Estimates for ideal, clean interfaces

crystal  functional  remark  result
Ba2OTe (001) covered by TiSi (110)  estimated r²SCAN+rVV10  this method failed a lab check: work of separation  work per unit area to separate the interface into two free surfaces 0.82 J/m^2
P21/m Zn3Mo2O9(001) on I4122 CdAs2(100)  estimated r²SCAN+rVV10  -  work per unit area to separate the interface into two free surfaces 0.53 J/m^2
BaZrO3 (100) covered by Cs (110)  estimated r²SCAN+rVV10  this method failed a lab check: work of separation  work per unit area to separate the interface into two free surfaces 0.51 J/m^2
ZrTe (10-11) covered by Mo2B (101)  estimated r²SCAN+rVV10  -  work per unit area to separate the interface into two free surfaces 3.57 J/m^2
ZnP2 (001) covered by NbAs2 (10-1)  estimated r²SCAN+rVV10  this method failed a lab check: work of separation  work per unit area to separate the interface into two free surfaces 0.8 J/m^2
Hf(0001) on HfC(110) (rock salt structure)  estimated r²SCAN+rVV10  this method has passed no lab check, and failed one on pairs that react  reversible work per unit area to separate the interface into two free surfaces 4.74 J/m^2
hexagonal ZnS (0001)A [4H polytype] covered by GaAs (111)B  estimated r²SCAN+rVV10  -  work per unit area to separate the interface into two free surfaces 2.17 J/m^2
Th (110) covered by TaNi2 (001)  estimated r²SCAN+rVV10  -  work per unit area to separate the interface into two free surfaces 3.53 J/m^2